# Machine-learning estimates for real and hypothetical materials (not first-principles results)

Si0.6875Ge0.28125Sn0.03125/Si0.875Sn0.125 on Ge(001)
functional: ML-HSE06 with spin–orbit coupling
remark: this method failed a lab check
conduction band lineup (Si0.875Sn0.125 measured from Si0.6875Ge0.28125Sn0.03125): -0.02 eV

TaPa (P63/mmc)
functional: ML-DFT-PBEsol
E_form: 0.13 eV/atom

Zr3As4 (P4/nmm)
functional: ML-DFT-HSE06
predicted band-gap energy: 0.00 eV

In4Sb2Te3S6 (C2)
functional: ML-r2SCAN+rVV10
remark: without LO-TO splitting
top zone-centre optical mode: 308 cm^-1

WRh3/AlN(10-10)
functional: ML-r2SCAN with HSE06 band edges
remark: this method failed a lab check
Schottky barrier Φ_n: 3.04 eV

YIr/AlGaSb2(001)
functional: ML-DFT-r2SCAN
areal energy density of the interface: -0.12 J/m²

In0.625Ga0.375As/In0.125Al0.6875Ga0.1875Sb interface, (001) orientation, at the in-plane lattice constant of GaSb
functional: ML-HSE06 with spin–orbit coupling
remark: this method failed a lab check
valence band lineup (In0.625Ga0.375As measured from In0.125Al0.6875Ga0.1875Sb): -0.23 eV

VPt on AlP(001)
functional: ML-DFT-r2SCAN
areal energy density of the interface: 0.83 J/m²

Ba2BiSbO6 (P21/c)
functional: ML-DFT-r2SCAN
bulk modulus B: 125 GPa

In2AuSc (P63mc), v_In (q = 0), in the indium-rich limit
functional: ML-DFT-r2SCAN
defect formation enthalpy ΔH_f: 0.58 eV

Ge2H12Sr6N2O6P2U2 (P-1)
functional: ML-DFT-HSE06
optical dielectric constant: 4.25

amorphous Zr60Si40 oxynitride with 18% N
functional: ML-DFT-r2SCAN
remark: a learned potential made the glass
zero-frequency dielectric constant: 15.6

crystalline Ta3ScN4 deposited on Al2O3, with 4.5 interfacial O atoms per nm²
functional: ML-DFT-r2SCAN
remark: a learned potential made the glass; this method failed a lab check
metal gate effective work function: 4.79 eV

cubic LiZn(111)/orthorhombic Bi2S3(100)
functional: ML-r2SCAN+rVV10 with HSE06 band edges
remark: this method failed a lab check
Schottky barrier Φ_n: -0.23 eV

Mg31SnO32 (Pm-3m)
functional: ML-DFT-HSE06
remark: without LO-TO splitting
top zone-centre optical mode: 635 cm^-1

Ac2Si2S7 (Pc)
functional: ML-DFT-r2SCAN
electron effective mass m*: 1.54 m_e

Rh5Nb2GeB2 (P4/mbm)
functional: ML-DFT-r2SCAN
plasma energy ħω_p: 3.64 eV

CdAlAsSe (R3m), Al vacancy
functional: ML-DFT-HSE06
remark: further charges may be stable
(0/−1) level relative to the valence band maximum: 0.95 eV

iridium (Fm-3m), dilute Sr impurity
functional: ML-DFT-r2SCAN
heat of solution ΔH_sol from the pure element: 3.53 eV

AuAg4O4 (I4/m)
functional: ML-DFT-r2SCAN
E_form: -0.16 eV/atom

HgBiMgSr (R-3m)
functional: ML-r2SCAN+rVV10
shear modulus G: 20.2 GPa

GaRu3O6 (C2/c)
functional: ML-DFT-r2SCAN
remark: without LO-TO splitting
top zone-centre optical mode: 691 cm^-1

Ir(111) in contact with WSi2(001)
functional: ML-r2SCAN+rVV10
remark: this method failed a lab check
interfacial cleavage energy: 4.97 J/m²

SrPb2Se3 (Immm)
functional: ML-r2SCAN+rVV10
hole effective mass m_p*: 0.312 m_e